Surrogate-model predictions

rutile TiO2, complex of a F atom occupying an O site and substitutional Ge on the Ti sublattice by estimated HSE06 => binding energy (attraction positive) for F_O(0) + Ge_Ti(0) → F_O–Ge_Ti(0) -0.01 eV
β-gallium(III) oxide, oxygen self-interstitial complexed with vanadium at an interstitial site by ML-DFT-HSE06 (remark: shallow levels aren't counted) => donor level (+1/0) above E_v 3.05 eV